(Cs,Eu)Ox-inserted amorphous SiO₂/HfO₂ (inserted cations: 75% Cs, 25% Eu) by ML-r²SCAN (remark: a learned potential made the glass; this method failed a lab check; the HfO2 is largely crystalline) → threshold voltage shift ΔVth -1.865 V
(Li,Dy)Ox-inserted amorphous SiO₂/HfO₂ (inserted cations: 50% Li, 50% Dy) by ML-r²SCAN (remark: a learned potential made the glass; this method failed a lab check; the HfO2 is largely crystalline) → threshold voltage shift ΔVth -0.673 V